Surrogate-model predictions

compound & method & remark & work of separation [J m-2] \\
\hline
Au(001) coating on PbO(001) & ML-predicted r2SCAN+rVV10 & this method failed a lab check: a work of adhesion's change between two substrates & 0.93 \\
rock-salt NdS(100) on hexagonal LaGa$_2$(10$\bar{1}$1) & ML-predicted r2SCAN+rVV10 & - & 1.19 \\
orthorhombic YGe(010) on L12 ScRh$_3$(100) & ML-predicted r2SCAN+rVV10 & - & 3.88 \\
Pnma Pt2Ge3(201) on R-3m SrZrN2(10-14) & ML-predicted r2SCAN+rVV10 & this method failed a lab check: work of separation & 1.48 \\
tetragonal Ca$_2$ZnN$_2$(001) on monoclinic ZnV$_2$O$_6$(10$\bar{1}$) & ML-predicted r2SCAN+rVV10 & - & 0.93 \\
tetragonal Mo$_5$Si$_3$(100) on cubic Ta$_3$Al$_2$C(100) & ML-predicted r2SCAN+rVV10 & - & 4.44 \\
β-Mn-type Mo$_3$Al$_2$C(110) on cubic CsPbF$_3$(110) & ML-predicted r2SCAN+rVV10 & this method failed a lab check: work of separation & 1.16 \\
L12 NbIr$_3$(110) on cubic YP(100) & ML-predicted r2SCAN+rVV10 & - & 3.28 \\
cubic InAs(111)A on rhombohedral Al$_4$C$_3$(0001) & ML-predicted r2SCAN+rVV10 & - & 0.43 \\
cubic ZrC(100) on cubic HfRu(110) & ML-predicted r2SCAN+rVV10 & - & 2.94 \\
fcc Ac(111) on tetragonal Sr$_4$As$_2$O(001) & ML-predicted r2SCAN+rVV10 & this method failed a lab check: work of separation & 0.83 \\
TiN(001) coating on LaScO$_3$(010) & ML-predicted r2SCAN+rVV10 & this method failed a lab check: a work of adhesion's change between two substrates & 1.59 \\
orthorhombic PdS$_2$(001) on zinc-blende BeTe(110) & ML-predicted r2SCAN+rVV10 & - & 0.24 \\
P42/nmc HfO2(001) on Fm-3m CaO(100) & ML-predicted r2SCAN+rVV10 & - & 1.01 \\
Ir(111) coating on Y$_2$Si$_2$O$_7$(111) & ML-predicted r2SCAN+rVV10 & this method failed a lab check: a work of adhesion's change between two substrates & 0.93 \\
hexagonal Ti$_2$AlC(0001) on grossite CaAl$_4$O$_7$(100) & ML-predicted r2SCAN+rVV10 & this method failed a lab check: work of separation & 2.3 \\
R-3m Sr3V2O8(01-12) on R-3c LaAlO3(10-14) & ML-predicted r2SCAN+rVV10 & - & 1.2 \\
Fm-3m CoSi2(111) on P-62m Pd2Si(0001) & ML-predicted r2SCAN+rVV10 & - & 2.96 \\
cubic TiN(100) on tetragonal YSi$_2$(001) & ML-predicted r2SCAN+rVV10 & - & 1.26 \\
Fm-3m NaI(100) on Ia-3 Sc2O3(100) & ML-predicted r2SCAN+rVV10 & - & 0.6 \\
hexagonal AuSn(10$\bar{1}$1) on tetragonal LaOF(100) & ML-predicted r2SCAN+rVV10 & this method failed a lab check: work of separation & 0.81 \\
P42/mnm Ti2N(110) on Fd-3m YPt2(110) & ML-predicted r2SCAN+rVV10 & - & 4.09 \\
R-3 CaSnO3(10-14) on I41/amd TiO2(112) & ML-predicted r2SCAN+rVV10 & - & 1.2 \\
hexagonal YGa$_2$(0001) on Heusler Co$_2$MnSn(100) & ML-predicted r2SCAN+rVV10 & - & 3.68 \\